formula, space group, method, imaginary part of the interband dielectric function at 5 eV
HfZr12In3, "P4/mmm, no. 123", ML-r²SCAN, 7.2
TaCr5, Cmmm, ML-r²SCAN, 13
La4SbAsTe2, "P2/m, no. 10", ML-r²SCAN+rVV10, 9
Ba3Ti2Al9Zn15, "P-6m2, no. 187", ML-r²SCAN, 5.1
CaY2GaO, P31c, ML-r²SCAN, 5.2
Ta15Ti5Al16Si4, "Amm2, no. 38", ML-r²SCAN, 11
Sr3Cu4, "Cmcm, no. 63", ML-r²SCAN, 2.7
PtCu3Mg4O12, P-1, ML-r²SCAN+U, 3.3
SrCa2Zr2, "Ima2, no. 46", ML-r²SCAN, 2.8
Zr3Ti, "P6_3/mmc, no. 194", ML-r²SCAN, 7.6
ScZnAgPt, "F-43m, no. 216", ML-r²SCAN, 9
Ca4Pd5Pt8Rh8, I4/mmm, ML-r²SCAN, 5.3